Machine-learning estimates, not calculations

compound  theory  remark  work of separation [J/m2]
Pnma BaH2(001)/I4/mmm Ca4As2O(101)  ML-r2SCAN+rVV10  -  0.87
Pm-3m LiTl(110)/Pnma SrZrO3(010)  ML-r2SCAN+rVV10  this method failed a lab check: work of separation  1.04
Pn-3m Cu2O(110)/I4/mmm Ba3In2O6(001)  ML-r2SCAN+rVV10  -  1.61
Cmcm CrB(111)/P6_3mc CdBr2(0001) [4H polytype]  ML-r2SCAN+rVV10  this method failed a lab check: work of separation  0.31
Pmmn CuTe(001)/R-3m RbHoS2(10-11)  ML-r2SCAN+rVV10  this method failed a lab check: work of separation  0.22
Fm-3m InTe(111)/P6_3/mmc NbSe2(0001)  ML-r2SCAN+rVV10  -  0.7
Pm-3m AuZn(111)/Pm-3m MgAu(100)  ML-r2SCAN+rVV10  -  2.45
Pm-3m YZn(110) on Cmcm Pd3Te2(010)  ML-r2SCAN+rVV10  -  2.77
Cmc2_1 MoP2(021)/I4/mmm WSi2(001)  ML-r2SCAN+rVV10  -  2.62
P-3m1 Cs2PtC2(10-10) on Fd-3m ZnCr2O4(111)  ML-r2SCAN+rVV10  -  0.82
C2/c Pd5B2(100) on Pnma ZrGe(010)  ML-r2SCAN+rVV10  -  3.16
I4/mmm HfH2(101) on Pmc21 ScAlN2(100) [wurtzite (11-20)]  ML-r2SCAN+rVV10  this method failed a lab check: work of separation  2
Fm-3m Ir(100) on I41/amd NbBO4(110)  ML-r2SCAN+rVV10  this method failed a lab check: work of separation  1.61
Fm-3m BaS(100)/Fm-3m KI(100)  ML-r2SCAN+rVV10  -  0.23
Pnma LaFeO3(100) on P21/c Ca3WO6(010)  ML-r2SCAN+rVV10  -  2.72
P-3m1 SrMg2As2(10-11)/P-3m1 SrZn2As2(10-11)  ML-r2SCAN+rVV10  -  1.26
P4/mcc NbTe4(100)/P6_3/mmc MnSb(10-10)  ML-r2SCAN+rVV10  -  0.67
P6_3/mmc Zr(10-11)/I4/mcm TiSb2(110)  ML-r2SCAN+rVV10  -  3.4
P4/mmm TaRu(101) on P4/nmm PrOI(001)  ML-r2SCAN+rVV10  this method failed a lab check: work of separation  0.5
P-62m Pt2Ge(10-10)/P2_13 PtAl(100)  ML-r2SCAN+rVV10  -  3.07
Fd-3m ZrMo2(111)/P-3m1 Ge2As2Te5(0001)  ML-r2SCAN+rVV10  this method failed a lab check: work of separation  2.79
C2/m NbSb2(20-1)/Pbam Y4C5(110)  ML-r2SCAN+rVV10  -  1.74
Pm-3m TmIn3(100) on Fm-3m BaF2(110)  ML-r2SCAN+rVV10  this method failed a lab check: work of separation  0.7
Pb(111) on Y2Si2O7(110) (thortveitite structure)  ML-r2SCAN+rVV10  this method failed a lab check: a work of adhesion's change between two substrates  0.46
Pm-3m LaPd3(100)/Fm-3m Ir(110)  ML-r2SCAN+rVV10  -  4.11
Cmcm NbB(111) on I-42d ZnCN2(110)  ML-r2SCAN+rVV10  this method failed a lab check: work of separation  1.32
Fm-3m Pt(111)/Pn-3m Cu2O(110)  ML-r2SCAN+rVV10  this method failed a lab check: work of separation  2.28
Pm-3m LuMg(110)/Fm-3m RbF(100)  ML-r2SCAN+rVV10  this method failed a lab check: work of separation  0.55
Pm-3m RuAl(100)/Cmc2_1 Al4CO4(010)  ML-r2SCAN+rVV10  this method failed a lab check: work of separation  1.9
P2_1/c MoO2(10-1)/Fd-3m YRh2(110)  ML-r2SCAN+rVV10  -  2.84
Fm-3m Al(100)/Pm-3m Fe4N(111)  ML-r2SCAN+rVV10  -  3.82
CuPd(110) on top of aluminium diboride-type ScB2(10−11)  ML-r2SCAN+rVV10  this method has passed no lab check, and failed one on pairs that react  3.44